These calculated values have been blurred a little, so none is exact

Q: What does approximate r2SCAN give for interstitial C diffusion in CdTe (F-43m) (zinc-blende, charge 0, unpaired electrons: 2) (remark: If the spin changes on the way, to 0 unpaired electrons, the barrier in r2SCAN could be as low as 0.78 eV; If the spin changes on the way, to 0 unpaired electrons, the barrier in HSE06 could be as low as 0.80 eV)?
A: The activation energy for migration (in all three dimensions) is 1.12 eV.

Q: What does approximate HSE06 give for a vacant Sb site next to a H interstitial in zinc-blende GaSb (remark: v_Sb–H_i(-1) can rearrange into a lower defect; v_Sb–H_i(-3) can rearrange into a lower defect; v_Sb–H_i can rearrange into a lower defect; at or just beyond a band edge in HSE06)?
A: The (-1/-3) level measured from the valence band maximum is 1.06 eV.

Task: estimate the approximate HSE06 result for In substituting for Ga next to Li replacing a Ga atom in wurtzite GaN.
Answer: stabilization energy of the pair in In_Ga(0) + Li_Ga(-2) → In_Ga–Li_Ga(-2) 0.02 eV

Q: What does approximate r2SCAN give for the -2 state of mobile interstitial C in litharge-type SnO (remark: In r2SCAN a form with the displaced host atom further from the guest, or the host further rearranged, lies up to 0.8 eV below the lowest compact form)?
A: The kinetic barrier to long-range diffusion (within the (0 0 1) plane) is 1.4 eV.

Q: What does approximate r2SCAN give for interstitially diffusing Hf, q = +2 in BAs (zinc-blende)?
A: The rate-limiting migration barrier (in all three dimensions) is 2.75 eV.

Q: What does approximate HSE06 give for interstitial N in m-HfO2 (remark: N_i(-3) can rearrange into a lower defect; the host may rearrange around N_i(-3); N_i can rearrange into a lower defect)?
A: The ε(-1/-3) above the valence band maximum is 4.04 eV.

Task: estimate the approximate HSE06 result for the 1NN complex of Zr at a site normally held by Al with Zn occupying one Al site in α-Al2O3.
Answer: E_B (neutral) 5.81 eV

Task: estimate the approximate HSE06 result for the Mg-on-Zr substitution as a nearest neighbour of C substituting for O in monoclinic ZrO2.
Answer: +4/+2 ionization level above the VBM 2.53 eV

Task: estimate the approximate HSE06 result for a vacancy on the Si site beside substitutional O on the N sublattice in β-Si3N4 (remark: O_N–v_Si can rearrange into a lower defect; v_Si(-4) may not be converged; v_Si can rearrange into a lower defect).
Answer: binding energy of the complex formed via O_N(+1) + v_Si(-4) → O_N–v_Si(-3) 4.44 eV

Q: What does approximate r2SCAN give for Ge(Ga) diffusing via V(Ga), q = -2 in Ga2O3 (C2/m) (β-phase)?
A: The migration barrier (along [0 1 0]) is 2.84 eV.

Q: What does approximate r2SCAN give for Ru(Ti) diffusing via V(Ti) in Ti (hcp)?
A: The hopping barrier for long-range diffusion (in all three dimensions) is 0.76 eV.

Q: What does approximate r2SCAN give for Ge_Nb + V_Nb complex in Nb (Im-3m) (bcc)?
A: The rate-limiting migration barrier (in all three dimensions) is 0.23 eV.

Task: estimate the approximate HSE06 result for a single Li atom replacing Be in the first coordination shell of a single Li atom replacing Be in wurtzite BeO (P63mc).
Answer: location of ε(+1/0) above the valence band edge 0.28 eV

Task: estimate the approximate HSE06 result for the La_Hf-V_O pair in hafnon (HfSiO4).
Answer: position of the +1/-1 level above the VBM 3.95 eV

Task: estimate the approximate HSE06 result for O on C's site in 4H-SiC.
Answer: E_C − ε(+2/+1) 0.58 eV

Task: estimate the approximate HSE06 result for Be at an Al site next to the Al vacancy in wurtzite AlN (remark: Be_Al–v_Al can rearrange into a lower defect; v_Al can rearrange into a lower defect).
Answer: energy released by the reaction Be_Al(-1) + v_Al(-2) → Be_Al–v_Al(-3) 0.14 eV

Task: estimate the approximate HSE06 result for the nearest-neighbour configuration of the Nb_Sn substitutional defect and Sb at a site normally held by Sn in rutile SnO2 (P42/mnm).
Answer: E_B (neutral) 0.08 eV

Task: estimate the approximate r2SCAN result for the Se_P-V_P pair in charge state +2 in InP (F-43m) (zinc-blende) (remark: The guest and the vacancy have formal charges of one sign, so they may repel, and be kept together only by the definition).
Answer: migration barrier (in all three dimensions) 2.45 eV

Q: What does approximate HSE06 give for a complex of C at an O site and a H interstitial in α-quartz SiO2?
A: The binding energy associated with C_O(0) + H_i(+1) → C_O–H_i(+1) is 0.95 eV.

Task: estimate the approximate HSE06 result for the Si_Ga-Zn_Ga pair in InGaZnO4 (P2/m) (an ordered alloy).
Answer: binding energy when E_F lies at mid-gap 0.84 eV

Q: What does approximate r2SCAN give for the He interstitial with charge 0 in Hf0.5Zr0.5O2 in hafnia's polar orthorhombic form, with Hf and Zr in alternate (001) planes?
A: The migration energy (within the (0 1 0) plane) is 1.79 eV.

Q: What does approximate r2SCAN give for the Se_Si-V_Si pair with charge +1 in Si (Fd-3m) (diamond-cubic, unpaired electrons: 1) (remark: The lowest form's or the saddle's largest moves, in the smaller cell and then in HSE06, add up to over 0.8 Å, so HSE06's value is less sure)?
A: The long-range migration barrier (in all three dimensions) is 1.31 eV.

Q: What does approximate HSE06 give for the H_i defect adjacent to N substituting for Se in zinc-blende ZnSe?
A: The binding energy (positive if they attract) (N_Se(-1) + H_i(+1) → N_Se–H_i(0)) is 1.97 eV.

Q: What does approximate HSE06 give for the first-neighbour pair formed by the P_Te substitutional defect and a single H interstitial in sphalerite ZnTe?
A: The binding energy with pair and constituents neutral is 2.27 eV.

Task: estimate the approximate HSE06 result for O at a S site paired with the S vacancy in bulk 2H-WS2.
Answer: binding energy with pair and constituents neutral 0.02 eV

Q: What does approximate r2SCAN give for migration of interstitial Au in C (Fd-3m) (diamond-cubic, charge +1)?
A: The migration barrier (in all three dimensions) is 4.59 eV.

Q: What does approximate HSE06 give for the In_Zn-V_Zn complex in wurtzite ZnO?
A: The transition level above valence band (+1/0) is 0.3 eV.

Task: estimate the approximate HSE06 result for C in place of one As atom beside a C atom occupying an As site in cubic AlAs.
Answer: binding energy (positive if they attract) (C_As(-1) + C_As(-1) → C_As–C_As(-2)) -0.76 eV

Q: What does approximate r2SCAN give for Mn migration by the interstitial mechanism in La2O3 (P-3m1) (hexagonal, charge +3, unpaired electrons: 4) (remark: The lowest form's or the saddle's largest moves, in the smaller cell and then in HSE06, add up to over 0.8 Å, so HSE06's value is less sure)?
A: The migration barrier (within the (0 0 1) plane) is 0.96 eV.

Q: What does approximate HSE06 give for Ga replacing an In atom in bixbyite In2O3?
A: The thermodynamic +1/0 level above the valence band is 0.26 eV.

Q: What does approximate HSE06 give for C on N's site next to a vacancy of N in orthorhombic Si2N2O (remark: C_N–v_N(0) can rearrange into a lower defect; C_N–v_N can rearrange into a lower defect; v_N can rearrange into a lower defect)?
A: The binding energy of the 0 complex is 1.35 eV.